# Learned estimates of DFT results for real and hypothetical materials

We ran ML-DFT-r2SCAN on melt-quenched amorphous Y/Mg-doped SiO₂ (12 cation % Y and 10 cation % Mg) (remark: a learned potential made the glass) and found that its form. energy is -3.01 eV per atom. We ran ML-r2SCAN on a learned potential's paths on Sc migration by the vacancy mechanism in Sc2Al4C3O3 (space group P-6m2) (charge: 3, path: the easiest) and found that its migration energy is 2.49 eV. We ran ML-DFT-r2SCAN on melt-quenched amorphous Hf-Al-Zr-P-O (cation ratio Hf:Al:Zr:P = 35:33:22:10) (remark: a learned potential made the glass) and found that its total dielectric constant (electronic + ionic) is 14.3. We ran ML-r2SCAN with HSE06 band edges on an Ag/c-BN(110) Schottky contact (remark: this method failed a lab check) and found that its n-type barrier height is 1.98 eV.